Output of a DFT surrogate for possibly hypothetical materials (not simulated directly).

Ca3Bi2O6 in Cm by ML-HSE06 hybrid DFT => double refraction 0.131
orthorhombic Ac2TeAsS2 in Immm by ML-r2SCAN meta-GGA => double refraction 0.572
monoclinic Na3AgGeNb2TeO12 in C2 by ML-r²SCAN+U and HSE06 => double refraction 0.092
cubic CdZn3Se4 in P-43m by ML-HSE06 hybrid DFT => double refraction 0.000
hexagonal Al2GaP3 in P63mc by ML-HSE06+D3, of the electrons alone, at long wavelengths => double refraction 0.022
La2SeTeF2 in P4mm by ML-r2SCAN meta-GGA => double refraction 0.316
orthorhombic Li2Ni5O10 in Pmma by ML-r²SCAN+U and HSE06 => double refraction 0.840
triclinic CaV4Si2O15 in P-1 by ML-r²SCANh, of the electrons alone, at long wavelengths => double refraction 0.214
orthorhombic SrAl4O7 (strontium dialuminate) in Pmn21 by ML-r2SCAN meta-GGA => double refraction 0.010
Mg2Si2SbP3 in C2 by ML-r2SCAN meta-GGA => double refraction 0.109
monoclinic Ba3Eu6Ge4O20 in P2/c by ML-HSE06 hybrid DFT => double refraction 0.022
Mg4BiAsO in I4mm by ML-r2SCAN meta-GGA => double refraction 0.095
monoclinic Ba2CrAsO6 in P21/m by ML-r²SCAN+U and HSE06 => double refraction 0.073
triclinic Ag2BeGeS4 in P-1 by ML-HSE06 hybrid DFT => double refraction 0.095
CuGaS2 in I-42d by ML-HSE06 hybrid DFT => double refraction 0.013
LiVO3 in P-1 by ML-r2SCAN meta-GGA => double refraction 0.294